{"compound": "Hg3SbP2", "space_group": "Immm", "method": "ML-r2SCAN+rVV10", "Poisson's coefficient ν": 0.363}
{"compound": "LuRhRu", "space_group": "P-62m", "method": "ML-r²SCAN", "Poisson's coefficient ν": 0.353}